Rough figures, taken from calculations and perturbed at random

approximate HSE06 gives migration of interstitial Ca in SnO2 [P42/mnm] (rutile, charge +2) an activation energy for migration (along [0 0 1]) of 0.42 eV.

approximate HSE06 predicts that interstitial C diffusion in ZrSiO4 [I41/amd] (zircon-type, charge +4) has a migration barrier (along [0 0 1]) of 2.21 eV.